Estimated by a model fitted to DFT

Task: estimate the estimated HSE06 result for the (Br$_{\mathrm{O}}$–Ti$_{\mathrm{Al}}$) defect complex in alpha-Al$_{2}$O$_{3}$ (remark: shallow levels aren't counted).
Answer: (0/2-) CTL below the CBM 0.4 eV

Task: estimate the estimated HSE06 result for the (Ba$_{\mathrm{Hf}}$–La$_{\mathrm{Hf}}$) defect complex in monoclinic HfO$_{2}$ (P2$_{1}$/c, no. 14) (remark: shallow levels aren't counted).
Answer: acceptor ionization energy (0/-) 0.93 eV